{"compound": "Rb2CoCl2F4", "space_group": "C2/m", "method": "ML-r²SCAN+U", "hole effective mass mp* [m₀]": 4.5}
{"compound": "Mg2GaPN4", "space_group": "Pmn21", "method": "ML-r2SCAN", "hole effective mass mp* [m₀]": 1.62}